Learned estimates of DFT results:

ML-r²SCAN+rVV10 run on tetragonal Mo3B2(110)/orthorhombic SnS(100) (remark: this method failed a lab check) finished: work of separation (WoS) = 2.29 J/m^2
ML-r²SCAN+rVV10 run on tetragonal AlInAs2(100) [zincblende (110)]/trigonal MgAl2C2(10-11) (remark: this method failed a lab check) finished: work of separation (WoS) = 0.76 J/m^2
ML-r²SCAN+rVV10 run on Fm-3m Al(100) on Fm-3m Pt(100) (remark: this method failed a lab check) finished: work of separation (WoS) = 6.02 J/m^2
ML-r²SCAN+rVV10 run on Pa-3 MgSe2(100) on I-42m Cu2HgSiTe4(110) (remark: this method failed a lab check) finished: work of separation (WoS) = 0.46 J/m^2
ML-r²SCAN+rVV10 run on tetragonal Sn(110)/cubic Nb3Al2C(110) (remark: this method failed a lab check) finished: work of separation (WoS) = 2.53 J/m^2
ML-r²SCAN+rVV10 run on face-centered cubic Al(111)/CaHfO3(100) [Amm2] (remark: this method failed a lab check) finished: work of separation (WoS) = 1.19 J/m^2
ML-r²SCAN+rVV10 run on chalcopyrite MgGeAs2(110)/cubic LiBr(100) (remark: this method failed a lab check) finished: work of separation (WoS) = 0.31 J/m^2
ML-r²SCAN+rVV10 run on hexagonal Hf(10-11)/half-Heusler ThNiSn(110) (remark: this method failed a lab check) finished: work of separation (WoS) = 3.03 J/m^2
ML-r²SCAN+rVV10 run on Pm-3m HfRu(110) on P41212 SiO2(101), fit 2 (remark: this method failed a lab check) finished: work of separation (WoS) = 3.09 J/m^2
ML-r²SCAN+rVV10 run on face-centered cubic Au(100)/monoclinic Cu2GeSe3(010), coincidence cell 2 (remark: this method failed a lab check) finished: work of separation (WoS) = 1.25 J/m^2
ML-r²SCAN+rVV10 run on cubic ScPt3(111)/cubic ScSe(100) (remark: this method failed a lab check) finished: work of separation (WoS) = 2.46 J/m^2
ML-r²SCAN+rVV10 run on hexagonal Nb3Se4(10-10)/tetragonal MgSiAs2(100) (remark: this method failed a lab check) finished: work of separation (WoS) = 1.10 J/m^2
ML-r²SCAN+rVV10 run on rhombohedral CdCl2(0001)/trigonal CaZn2As2(0001) (remark: this method failed a lab check) finished: work of separation (WoS) = 0.27 J/m^2
ML-r²SCAN+rVV10 run on cubic antiperovskite Sr3BiN(100)/tetragonal Sr4As2O(001) (remark: this method failed a lab check) finished: work of separation (WoS) = 1.02 J/m^2
ML-r²SCAN+rVV10 run on monoclinic Ni3Sn4(001)/double perovskite Ca3WO6(001) (remark: this method failed a lab check) finished: work of separation (WoS) = 1.13 J/m^2
ML-r²SCAN+rVV10 run on orthorhombic Nb2B3(010)/rhombohedral CdCl2(0001), coincidence cell 2 (remark: this method failed a lab check) finished: work of separation (WoS) = 1.12 J/m^2